Machine-learning estimates, not calculations

crystal; functional; remark; work of separation [J/m²]
Pt3Si(11-1) on ditantalum nitride (10-10); ML-predicted r2SCAN+rVV10; -; 4.12
NbGa3(101) on disilicon dinitride oxide (100); ML-predicted r2SCAN+rVV10; this method failed a lab check: work of separation; 2.55
lead(100) on samarium oxysulfide (0001); ML-predicted r2SCAN+rVV10; this method failed a lab check: work of separation; 0.47
P42/mnm SnO2(110) on Fm-3m KBr(100); ML-predicted r2SCAN+rVV10; -; 0.54
AgYTe2(001) on gadolinium titanate (100); ML-predicted r2SCAN+rVV10; -; 1.03
aluminum(001)/zirconium monosilicide (111); ML-predicted r2SCAN+rVV10; this method has passed no lab check, and failed one on pairs that react; 2.44
molybdenum(110)/zinc fluoride (100); ML-predicted r2SCAN+rVV10; this method has passed no lab check, and failed one on pairs that react; 1.66
Na2HgO2(001) on potassium hexachlorostannate (100); ML-predicted r2SCAN+rVV10; -; 0.2
LuRh2(111) on potassium(110); ML-predicted r2SCAN+rVV10; -; 1.31
Nb2B3(010) on pentatitanium trisilicide (10-11); ML-predicted r2SCAN+rVV10; -; 4.55
niobium arsenide (103) on V3B4(001); ML-predicted r2SCAN+rVV10; -; 3.6
SrSn2As2(0001) on KLaTe2(01-12); ML-predicted r2SCAN+rVV10; this method failed a lab check: work of separation; 0.27
TaMoN(001) on potassium tetrachloropalladate(II) (001); ML-predicted r2SCAN+rVV10; this method failed a lab check: work of separation; 0.92
palladium(111)/tantalum carbide (110); ML-predicted r2SCAN+rVV10; this method has passed no lab check, and failed one on pairs that react; 4.47
LuIr2(111) on calcium iodide (0001); ML-predicted r2SCAN+rVV10; this method failed a lab check: work of separation; 0.49
Pm-3m SmRh(111) on P42/mnm TaO2(100); ML-predicted r2SCAN+rVV10; -; 2.2